Estimated by a model fitted to DFT

With ML-predicted r²SCAN+rVV10, we obtain for C2 Ni5Ge3(110) on P-6m2 WC(10-11) a work of separation of 3.79 J/m².

With ML-predicted r²SCAN+rVV10, we obtain for Si$_{2}$N$_{2}$O(010) [Cmc2$_{1}$] with a Ni$_{3}$P(101) [I-4] overlayer (remark: this method failed a lab check: work of separation) a work of separation of 2.02 J/m².

Calculations on Pd(111) [Fm-3m] with a TiB$_{2}$(10-12) [P6/mmm] overlayer with ML-predicted r²SCAN+rVV10 yield a work of separation of 4.43 J/m².

With ML-predicted r²SCAN+rVV10, we obtain for Cmcm NiB(111) on R-3m NaScO2(10-14) (remark: this method failed a lab check: work of separation) a work of separation of 0.96 J/m².

With ML-predicted r²SCAN+rVV10, we obtain for Pnma GeSe(100) on Fdd2 Sr3As4(010) a work of separation of 0.51 J/m².

Calculations on YSi(010) [Cmcm] with a LaCu$_{2}$(0001) [P6/mmm] overlayer with ML-predicted r²SCAN+rVV10 yield a work of separation of 2.53 J/m².

With ML-predicted r²SCAN+rVV10, we obtain for LaH$_{2}$(111) [Fm-3m] with a TiIr$_{3}$(110) [Pm-3m] overlayer a work of separation of 3.15 J/m².

With ML-predicted r²SCAN+rVV10, we obtain for Fm-3m NaCl(110) on F-43m AlAs(100) a work of separation of 0.67 J/m².

With ML-predicted r²SCAN+rVV10, we obtain for Ca$_{2}$SnO$_{4}$(010) [Pbam] with a Sr(10-10) [P6$_{3}$/mmc] overlayer (remark: this method failed a lab check: work of separation) a work of separation of 2.77 J/m².

With ML-predicted r²SCAN+rVV10, we obtain for P63/m Nb3S4(11-20) on R-3m NaN3(01-12) (remark: this method failed a lab check: work of separation) a work of separation of 0.55 J/m².

With ML-predicted r²SCAN+rVV10, we obtain for Li$_{2}$AgSb(100) [F-43m] with an AuSn$_{4}$(010) [Ccce] overlayer (remark: this method failed a lab check: work of separation) a work of separation of 1.07 J/m².

Calculations on Ama2 Sr2SnS4(010) on F-43m InP(110) with ML-predicted r²SCAN+rVV10 yield a work of separation of 0.66 J/m².

With ML-predicted r²SCAN+rVV10, we obtain for Sr$_{2}$Si(010) [Pnma] with a MnPt(101) [P4/mmm] overlayer (remark: this method failed a lab check: work of separation) a work of separation of 2.11 J/m².

With ML-predicted r²SCAN+rVV10, we obtain for K(110) on TiO2(001) (brookite structure) (remark: this method failed a lab check: a work of adhesion's change between two substrates) a work of separation of 1.01 J/m².

With ML-predicted r²SCAN+rVV10, we obtain for Ti$_{2}$AlC(0001) [P6$_{3}$/mmc] with a Pd$_{13}$Te$_{3}$(111) [Fd-3m] overlayer a work of separation of 4.3 J/m².

Calculations on Fm-3m Pd(100) on P6/mmm La10Si8O3(10-10) with ML-predicted r²SCAN+rVV10 yield a work of separation of 3.85 J/m².

With ML-predicted r²SCAN+rVV10, we obtain for P6/mmm NbAu2(10-11) on R-3m TlBiS2(0001) (remark: this method failed a lab check: work of separation) a work of separation of 0.79 J/m².

Calculations on Bi$_{2}$O$_{3}$(010) [P2$_{1}$/c] with a ZnPtF$_{6}$(01-12) [R-3] overlayer with ML-predicted r²SCAN+rVV10 yield a work of separation of 0.37 J/m².

With ML-predicted r²SCAN+rVV10, we obtain for AlN(0001)A [P6$_{3}$mc] with an InSe(0001) [P-6m2] overlayer a work of separation of 0.32 J/m².

With ML-predicted r²SCAN+rVV10, we obtain for SrBi$_{2}$O$_{4}$(100) [C2/m] with a KBr(100) [Fm-3m] overlayer a work of separation of 0.23 J/m².

Calculations on Ti$_{3}$O(10-11) [P-31c] with a SmRh(100) [Pm-3m] overlayer with ML-predicted r²SCAN+rVV10 yield a work of separation of 4.59 J/m².

Calculations on Ibam Ti6Ge5(010) on Ibam SiS2(010) with ML-predicted r²SCAN+rVV10 (remark: this method failed a lab check: work of separation) yield a work of separation of 0.44 J/m².

With ML-predicted r²SCAN+rVV10, we obtain for SrY$_{2}$O$_{4}$(100) [Pnma] with a BaH$_{2}$(001) [Pnma] overlayer a work of separation of 0.81 J/m².

Calculations on TiO$_{2}$(110) [P4$_{2}$/mnm] with a TaN(10-11) [P-62m] overlayer with ML-predicted r²SCAN+rVV10 (remark: this method failed a lab check: work of separation) yield a work of separation of 1.67 J/m².

Calculations on Ru$_{7}$B$_{3}$(11-20) [P6$_{3}$mc] with a CoSn$_{2}$(110) [I4/mcm] overlayer with ML-predicted r²SCAN+rVV10 yield a work of separation of 3.39 J/m².

With ML-predicted r²SCAN+rVV10, we obtain for Ba$_{2}$ZnN$_{2}$(001) [I4/mmm] with a LiPb(11-20) [R-3m] overlayer (remark: this method failed a lab check: work of separation) a work of separation of 0.68 J/m².

Calculations on Pbam Y4C5(010) on R-3m Sb(01-15) with ML-predicted r²SCAN+rVV10 yield a work of separation of 1.36 J/m².

Calculations on SrBi$_{2}$Ta$_{2}$O$_{9}$(110) [Cmc2$_{1}$] with a ZnS(10-10) [P6$_{3}$mc] [4H polytype] overlayer with ML-predicted r²SCAN+rVV10 yield a work of separation of 0.85 J/m².

Calculations on CdCl$_{2}$(0001) [R-3m] with a ZnS(0001)A [P6$_{3}$mc] [4H polytype] overlayer with ML-predicted r²SCAN+rVV10 yield a work of separation of 0.21 J/m².

Calculations on SnF$_{4}$(001) [I4/mmm] with a Co$_{2}$Al$_{9}$(001) [P2$_{1}$/c] overlayer with ML-predicted r²SCAN+rVV10 (remark: this method failed a lab check: work of separation) yield a work of separation of 1.67 J/m².

With ML-predicted r²SCAN+rVV10, we obtain for CoPt(001) [P4/mmm] with a ZrGe(001) [Pnma] overlayer a work of separation of 3.77 J/m².

With ML-predicted r²SCAN+rVV10, we obtain for RbTmO$_{2}$(0001) [R-3m] with a TaB$_{2}$(10-11) [P6/mmm] overlayer (remark: this method failed a lab check: work of separation) a work of separation of 0.36 J/m².